Surrogate-model predictions

compound  method  ideal work of separation [J/m²]
film of Cu$_{2}$ZnSiTe$_{4}$(001) (I$\bar{4}$2m) on As$_{2}$O$_{5}$(100) (P2$_{1}$2$_{1}$2$_{1}$)  surrogate r²SCAN+rVV10  1.38
film of Ti$_{2}$N(111) (P4$_{2}$/mnm) on ErMg(100) (Pm$\bar{3}$m)  surrogate r²SCAN+rVV10  2.88